Surrogate-model predictions

bixbyite Sc2O3, C_i-C_i pair by ML-HSE06 → binding energy (positive if they attract) (C_i(0) + C_i(0) → C_i–C_i(0)) 2.87 eV
zinc-blende ZnS, In on Zn's site next to In on Zn's site by surrogate HSE06 → energy lowering upon pairing, In_Zn(0) + In_Zn(0) → In_Zn–In_Zn(0) 0.3 eV
α-CaF2, substitutional P on the Ca sublattice paired with a W_Ca substitution by surrogate HSE06 → energy released by the reaction P_Ca(-3) + W_Ca(-1) → P_Ca–W_Ca(-4) 1.18 eV
4H-SiC (P63mc), F_i-Na_i pair by surrogate HSE06 → binding energy at E_F = the valence band's top 0.13 eV
monoclinic HfO2, Ti_Hf-Cu_i complex by ML-predicted HSE06 → binding energy (positive if they attract) (Ti_Hf(0) + Cu_i(+3) → Ti_Hf–Cu_i(+3)) 0.52 eV
germanium, nearest-neighbour pair of an extra Co atom between lattice sites and the Bi-on-Ge substitution by ML-HSE06 → complex binding energy, Bi_Ge(+1) + Co_i(+1) → Bi_Ge–Co_i(+2) -0.34 eV
β-Ga2O3, interstitial F next to interstitial Li by surrogate HSE06 → Fermi-level-dependent binding energy at the host's own trapped hole's level 0.03 eV
alpha-Al2O3 (R-3c), tungsten at an aluminum site beside tin in place of one aluminum atom by estimated HSE06 → association energy for Sn_Al(0) + W_Al(0) → Sn_Al–W_Al(0) 0.86 eV